crystal  method  remark  Young's modulus [GPa]
amorphous Te63Zr37 oxide  ML-r²SCAN+rVV10  a learned potential made the glass  57
glassy La–Si–Te–O (32.1 at.% La, 4.3 at.% Si, 2.3 at.% Te and 61.3 at.% O)  ML-r²SCAN+rVV10  a learned potential made the glass  75
glassy FeWP (atomic ratio Fe:W:P = 44:5:51)  ML-r2SCAN  a learned potential made the glass; the modulus is about 15% above a fully relaxed glass's  156
glassy Sn–Zn–Si–Ga–O (20.8 at.% Sn, 6.8 at.% Zn, 6.5 at.% Si, 1.8 at.% Ga and 64.1 at.% O)  ML-r²SCAN+rVV10  a learned potential made the glass  108
glassy Zr–Ba–La–Lu–O (23.2 at.% Zr, 4.7 at.% Ba, 4.4 at.% La, 4 at.% Lu and 63.7 at.% O)  ML-r²SCAN+rVV10  a learned potential made the glass  104
amorphous Al70N30 at 2.540 g/cm³  ML-r²SCAN+rVV10  a learned potential made the glass  173
amorphous Ti61Ni39  ML-r2SCAN  a learned potential made the glass; the modulus is about 15% above a fully relaxed glass's  103
glassy In–Sn–Zn–O (15.6 at.% In, 12.4 at.% Sn, 12 at.% Zn and 60.1 at.% O)  ML-r²SCAN+rVV10  a learned potential made the glass  111